Properties predicted by machine learning for real and hypothetical materials

ML-PBEsol+U run on Ga₃IrRh₂F₁₈ in P1̄ finished: double refraction = 0.073
ML-HSE06 hybrid DFT run on SmCo₃(BO₃)₄ in R32 finished: double refraction = 0.115
ML-r²SCANh, of the electrons alone, at long wavelengths run on ordered CdGeTe₁.₅Se₃S₀.₅ in P6₃/mmc finished: double refraction = 0.220
ML-HSE06 hybrid DFT run on Ba₃Nd₆Sc₄Zn₃Te₆O₁₅ in C2/m finished: double refraction = 0.160
ML-r²SCAN+U and HSE06 run on Cr3B7Se13Cl in F-43c finished: double refraction = 0.013
ML-HSE06 hybrid DFT run on Li₂CdGeSe₂S₂ in C2 finished: double refraction = 0.067
ML-r2SCAN meta-GGA run on IrAsP in P2₁3 finished: double refraction = 0.011
ML-HSE06 hybrid DFT run on BaAgP in P-42m finished: double refraction = 0.370
ML-r²SCAN and r²SCAN+rVV10 run on C₃H₅NO₂SBe in P2₁2₁2₁ finished: double refraction = 0.112
ML-r2SCAN meta-GGA run on ordered InSiAs₀.₂₅P₀.₇₅ in Cc finished: double refraction = 0.055
ML-HSE06 hybrid DFT run on Ba₂BeS₃ in Pnma finished: double refraction = 0.042
ML-HSE06 hybrid DFT run on SrCaZnO₃ in P1̄ finished: double refraction = 0.035
ML-r2SCAN meta-GGA run on Ra2HfO4 in I4/mmm finished: double refraction = 0.027
ML-r2SCAN meta-GGA run on ordered Hg₀.₅Cd₀.₂₅Zn₀.₂₅S in I4̄2m finished: double refraction = 0.028
ML-r²SCAN, of the electrons alone, at long wavelengths run on K₄Ag₆BaF₂₄ in I4 finished: double refraction = 0.114
ML-HSE06 hybrid DFT run on MgAu2SnSe4 in I222 finished: double refraction = 0.302
ML-r2SCAN meta-GGA run on YGe₃N₅ in P2₁2₁2₁ finished: double refraction = 0.033
ML-HSE06 hybrid DFT run on BeCo2GaO6 in P1 finished: double refraction = 0.356
ML-HSE06 hybrid DFT run on KCu2Te3P5Se7 in Pmm2 finished: double refraction = 0.514
ML-HSE06 hybrid DFT run on Sr₂₉La₂O₃₂ in Cmmm finished: double refraction = 0.000
ML-HSE06 hybrid DFT run on HNO3 in P212121 finished: double refraction = 0.170
ML-r²SCAN, of the electrons alone, at long wavelengths run on Ra₉Pa₆B₂O₂₆ in P3̄m1 finished: double refraction = 0.032
ML-r2SCAN meta-GGA run on CdZrSO6 in P-31c finished: double refraction = 0.203
ML-r2SCAN meta-GGA run on NaDyO₂ in R3̄m finished: double refraction = 0.188